Surrogate-model predictions

At the estimated r2SCAN+rVV10 level, the CoSi2(111)/hexagonal Si3N4(0001) interface (remark: this method failed a lab check: work of separation) shows a work of separation of 3.5 J/m².
According to estimated r2SCAN+rVV10, the Cu(110)/TiTc(100) interface has a work of separation of 3.8 J/m².
According to estimated r2SCAN+rVV10, the Zn(10-10)/SmSI(0001) interface (remark: this method failed a lab check: work of separation) has a work of separation of 0.3 J/m².
According to estimated r2SCAN+rVV10, Pmc21 AlInN2(010) [wurtzite (10-10)] on P63mc ZnO(0001)A has a work of separation of 2.4 J/m².